# Surrogate-model predictions for known or invented materials

[ML-DFT-r2SCAN] Pt₅Pd₄Mg₄ (No. 87): permittivity at 633 nm (ε1) = -8.9
[ML-DFT-r2SCAN] Co2GaZn8 (Immm): volume = 13.8 Å³ per atom
[ML-DFT-r2SCAN] In₃₁IrSb₃₂ (No. 8): width of hyperbolic range = 0.000 eV
[ML-r²SCAN+rVV10] Cs2YLuSe2S2 (P21): cohesive energy with spin-orbit coupling = 4.76 eV/atom